# Properties predicted by machine learning for known or invented materials (not first-principles results)

| Formula | Space group | Case | Method | Remark | Result |
|---|---|---|---|---|---|
| Au₂Ag₄In₈ScY₂ | P6/mmm, no. 191 | - | ML-DFT (r2SCAN) | - | resistivity ρ at 300 K 28.4 uOhm cm |
| amorphous Ni47Cu26Ca15Ge12 | - | - | ML-DFT (r2SCAN) | a learned potential made the glass; the modulus is about 15% above a fully relaxed glass's | modulus of elasticity 76 GPa |
| NaBi4ReO10 | P-1 | - | ML-hybrid DFT (HSE06) | - | ΔH_f -1.30 eV/atom |
| FeSeBr7 | P1 | - | ML-r2SCAN+U+rVV10 and HSE06 | - | ion-clamped dielectric constant 4.33 |
| VGaO₄ | C2/m, no. 12 | Ga–V antisite pair, charge: 0 | ML-DFT (r2SCAN) | - | formation energy of a close antisite pair 1.38 eV |
| ScIr2 | Fd-3m | - | ML-DFT (r2SCAN) | - | resistivity ρ at 300 K 100 uOhm cm |
| MgLi₅NaTe₄ | Pmmn, no. 59 | Hᵢ defect | an ML model of the study of a defect (r2SCAN+rVV10, against HSE06's band edges, with one trapped carrier's self-interaction removed) | further charges may be stable | formation energy of the defect with the Fermi level at mid-gap, under growth conditions that favour it 1.78 eV |
| AlP(001)/YPt₂ interface | - | - | ML-r2SCAN with HSE06 band edges | this method failed a lab check | n-type barrier height 0.50 eV |
| Sr6YZn3HO10 | P21 | (001) surface, from the bulk band edges | ML-DFT (r2SCAN) | - | valence band maximum below the vacuum level 4.48 eV |
| Rb₂GeAs₂O₆ | P-3m1, no. 164 | - | ML-r2SCAN+rVV10 | - | estimated VBM–CBM gap 3.38 eV |
| BiMnO(AsO4) | R3 | - | ML-DFT (r2SCAN) | - | hole mass 12.3 mₑ |
| Bi₂BaSi₄O₁₀ | P2₁/c, no. 14 | Oᵢ defect | ML-r2SCAN with HSE06 band edges | further charges may be stable | donor level (+/0) above E_v 0.49 eV |
| Pt | - | Si in dilute solid solution | ML-DFT (r2SCAN) | - | ΔH_sol (elemental solute reference) -1.40 eV |
| Hf5Ge2La | I4/mcm | (310) surface | ML-DFT (r2SCAN) | - | E_surf 1.60 J/m² |
| LiSeO₃F | P2₁, no. 4 | v_{O} defect, at the chemical potential limit most favorable to the defect | ML-r2SCAN with HSE06 band edges | further charges may be stable | formation energy with the Fermi level at midgap 0.69 eV |
| Sr2NiPt3Sb4 | P-4m2 | - | ML-hybrid DFT (HSE06) | - | estimated VBM–CBM gap 0.00 eV |
| Bi₈Te₉ | R-3m, no. 166 | vacancy-mediated Te self-diffusion, path: the easiest | ML-r2SCAN+rVV10 on a learned potential's paths | - | E_m 1.36 eV |
| As impurity in Cu at T = 400 K | - | - | ML-DFT (r2SCAN) | - | grain boundary segregation free energy -0.64 eV |
| Li₃P (10-10) | P6₃/mmc, no. 194 | - | ML-DFT (r2SCAN) | - | E_surf 0.53 J/m² |
| non-crystalline Si–C–N (34 at.% Si, 47 at.% C and 19 at.% N, 2.732 g/cc) | - | - | ML-r2SCAN+rVV10 | a learned potential made the glass | energy of formation -0.01 eV/atom |
| non-crystalline Ge₀.₁₉As₀.₂₂Te₀.₁₃S₀.₄₆ | - | - | an ML model of a learned potential | - | mass density (ρ) 3.47 g cm⁻³ |
| Tm₄Er₂Sr₉Si₁₀Se₅ | Cm, no. 8 | - | ML-DFT (r2SCAN) | - | ΔH_f -1.19 eV/atom |
| Be₂RaAs₂ | I4/mmm, no. 139 | - | ML-HSE06+D3 | - | estimated VBM–CBM gap 0.87 eV |
| AuMg₄Ca₂B₄ | Fmmm, no. 69 | - | ML-DFT (r2SCAN) | - | ΔH_f -0.19 eV/atom |
| PbF₂(111) covered by Ta(110), coincidence cell 3 | - | - | ML-r2SCAN+rVV10 with HSE06 band edges | this method failed a lab check | n-type barrier height 1.97 eV |
| KCr2OsO6 | P6322 | - | ML-DFT (PBEsol) | - | incompressibility 60 GPa |
| Ag(110)/1L-GaTe | - | - | ML-r2SCAN+rVV10 with HSE06 band edges | this method failed a lab check | n-type barrier height 0.39 eV |
| CdCl₂(0001)/hexagonal MoS₂(0001) | - | - | ML-r2SCAN+rVV10 | this method failed a lab check | work of separation W_sep 0.23 J/m² |
| Rb₂O(111) covered by FePd(100) | - | - | ML-r2SCAN+rVV10 with HSE06 band edges | this method failed a lab check | n-type barrier height 1.91 eV |
| Mo₂CaO₇ | P2₁/c, no. 14 | Ca–Mo antisite pair, charge: 0 | ML-DFT (r2SCAN) | - | formation energy of a close antisite pair 5.25 eV |
| HfY₂CaSe₆ | Cmcm, no. 63 | v_{Y} defect | ML-r2SCAN+rVV10 with HSE06 band edges | further charges may be stable | acceptor level (0/-) above E_v 0.34 eV |
| VNiNaO₄ | Cm, no. 8 | - | ML-r2SCAN+U | - | estimated VBM–CBM gap 2.79 eV |